Rough figures, taken from calculations and perturbed at random.

Turning to PdS2 monolayer supported on NiSi2 (111) (remark: the sheet didn't stay whole), the approximate r2SCAN+rVV10 work per unit area to rigidly separate the interface amounts to 1.51 J m⁻².
Q: What is the approximate r2SCAN+rVV10 work per unit area to rigidly separate the interface for BiOI monolayer supported on Pt (111)? A: about 0.9 J m⁻².
The unrelaxed W_ad obtained with approximate r²SCAN for largely disordered NiZr on amorphous HfSiO4 with 2 O/nm² between them (remark: a learned potential made the glass) is about 3.32 J m⁻².
Estimated unrelaxed W_ad for a crystalline MoTaN2 gate on a-ZrO2, with 2 O/nm² at the interface (remark: a learned potential made the glass) (approximate r²SCAN): about 4.19 J m⁻².
We report the approximate r2SCAN+rVV10 work per unit area to rigidly separate the interface for monolayer PbI2 on AuIn2(111) as 0.76 J m⁻².
The value we adopt for the approximate r²SCAN unrelaxed W_ad of a Zr gate on a-ZrO2 (remark: a learned potential made the glass) is about 4.3 J m⁻².
With approximate r2SCAN+rVV10, the work per unit area to rigidly separate the interface for BiOI monolayer supported on ZrSiS is about 0.3 J m⁻².
Approximate r2SCAN+rVV10 puts the work per unit area to rigidly separate the interface for MoTe2 monolayer supported on ZrN (100) at 1.40 J m⁻².
The predicted unrelaxed W_ad for CrHf on amorphous SiO2 (remark: a learned potential made the glass), using approximate r²SCAN, is 2.70 J m⁻².
The approximate r2SCAN+rVV10 value of the work per unit area to rigidly separate the interface for WSSe monolayer (Se side down) supported on Nb (100) is about 1.45 J m⁻².
Note on ZrNCl monolayer supported on VTe2: work per unit area to rigidly separate the interface with approximate r2SCAN+rVV10 is about 0.13 J m⁻².
Approximate r²SCAN unrelaxed W_ad for a W3Ni gate on a-Al2O3 (remark: a learned potential made the glass): about 1.84 J m⁻².
What does approximate r²SCAN give for the unrelaxed W_ad of a crystalline Zr3HfC4 gate on a-ZrO2, with 7 O/nm² at the interface (remark: a learned potential made the glass)? 2.88 J m⁻².
